Estimated by a model fitted to DFT

ML-HSE06 gives Lu on the Ga site paired with Mg replacing an In atom in crystalline InGaZnO4, with Ga and Zn ordered in rows a binding energy for Lu_Ga(0) + Mg_In(-1) → Lu_Ga–Mg_In(-1) of 0.07 eV.

surrogate HSE06 gives F on N's site next to Mo on B's site in h-BN in P63/mmc (remark: shallow levels aren't counted) a thermodynamic -2/-3 level above the valence band of 5.53 eV.

surrogate HSE06 predicts that a nearest-neighbor pair of a Ga atom occupying an O site and Ga replacing a La atom in hexagonal La2O3 (remark: shallow levels aren't counted) has a transition level below conduction band (+6/+5) of 5.3 eV.

ML-estimated HSE06 predicts that the Lu_Ge-Mg_Ge complex in α-quartz GeO2 in P3121 has a charge-conserving binding energy for Lu_Ge(-1) + Mg_Ge(-1) → Lu_Ge–Mg_Ge(-2) of 0.16 eV.

surrogate HSE06 gives the oxygen vacancy beside substitutional nitrogen on the oxygen sublattice in polar orthorhombic HfO2 a binding energy of the complex formed via N_O(-1) + v_O(+1) → N_O–v_O(0) of 0.42 eV.

estimated r2SCAN predicts that the interstitial F atom in charge state -1 in zinc-blende GaSb has an activation energy for migration of 0.93 eV.

estimated HSE06 predicts that a single Mg atom replacing Ga paired with the F_i defect at nearest-neighbour distance in β-Ga2O3 has a binding energy for E_F pinned at mid-gap of -0.02 eV.

estimated HSE06 gives a complex of a Hf_In substitution and a S_O substitution in bixbyite In2O3 (remark: shallow levels aren't counted) a E(+7/+5) − E_VBM of 0.52 eV.